Estimated by a model fitted to DFT

1. TiC(100) [Fm3̄m]/Cu₂GeTe₃(010) [Imm2]: ML-r²SCAN+rVV10 interfacial work of separation 1.04 J m⁻²